{"formula": "hexagonal TbAuGe (terbium gold germanide)", "sg": "P63mc", "xc": "ML-DFT-r2SCAN", "plasma frequency [eV]": 1.40}
{"formula": "monoclinic Fr3Mo2O7Br", "sg": "Cm", "xc": "ML-DFT-r2SCAN", "remark": "without LO-TO splitting", "highest optical phonon frequency at Γ [cm^-1]": 949}
{"formula": "P-3m1 CaZn2As2(10-11) on Cmcm BaZnOS(010)", "xc": "ML-r²SCAN+rVV10 with HSE06 band edges", "valence band offset (CaZn2As2 relative to BaZnOS) [eV]": 2.62}
{"formula": "amorphous (Lu0.73Al0.27)2O3", "xc": "ML-r²SCAN+rVV10", "remark": "a learned potential made the glass", "E_form [eV atom⁻¹]": -3.60}
{"formula": "(110)-oriented orthorhombic RbK2NaSn2Si2 surface", "sg": "Pmmn", "xc": "ML-DFT-r2SCAN", "ionization potential [eV]": 2.47}
{"formula": "AgLa8GaAl6O24", "sg": "P-6m2", "xc": "ML-r²SCANh", "estimated electronic band gap [eV]": 1.74}
{"formula": "(21-30)-oriented hexagonal Ti-Ir-Al compound Ti2IrAl3 surface", "sg": "P63/mmc", "xc": "ML-DFT-r2SCAN", "vacuum work function [eV]": 3.99}
{"formula": "manganese in aluminum at 550 K", "xc": "ML-DFT-r2SCAN", "grain boundary segregation free energy [eV]": -0.10}
{"formula": "hexagonal WSe2 (tungsten selenide)", "sg": "P63/mmc", "case": "Se-site N", "xc": "ML-DFT-r2SCAN", "remark": "further charges may be stable", "(0/−) acceptor level above the valence band [eV]": 0.27}
{"formula": "cubic Rb3Na6CaSiP5", "sg": "Fm-3m", "xc": "ML-DFT-r2SCAN", "isotope-pure κ_ph at T = 300 K, averaged over directions (BTE, r2SCAN) [W/mK]": 1.30}
{"formula": "(0001)-oriented rhombohedral Ca-Mn-Zn compound Ca2MnZn surface", "sg": "R3m", "xc": "ML-r²SCAN+rVV10", "surface formation energy [J/m^2]": 0.46}
{"formula": "monoclinic Na2HgSnSe3S", "sg": "Cm", "case": "F at an interstitial site", "xc": "an ML model of the study of a defect (r²SCAN, against HSE06's band edges)", "remark": "further charges may be stable", "defect formation energy for a midgap Fermi level, minimized over the allowed atomic chemical potentials [eV]": 1.03}
{"formula": "rhombohedral KRb2NaHgAs2", "sg": "R-3m", "xc": "ML-G0W0 with spin-orbit coupling", "estimated electronic band gap [eV]": 1.73}
{"formula": "triclinic C8H12BiCu2I5N4", "sg": "P-1", "xc": "ML-r²SCAN+rVV10", "heat of formation [eV atom⁻¹]": -0.15}
{"formula": "cubic Dy3In2Ga3O12 (dysprosium indium gallium oxide)", "sg": "Ia-3d", "xc": "ML-r²SCAN, quasi-harmonic to first order", "average linear CTE at 300 K (r2SCAN) [×10⁻⁶ K⁻¹]": 7.2}
{"formula": "Mg2La on top of β-Ga2O3(010)", "xc": "ML-r²SCAN with HSE06 band edges", "remark": "this method failed a lab check", "n-type barrier height [eV]": 0.01}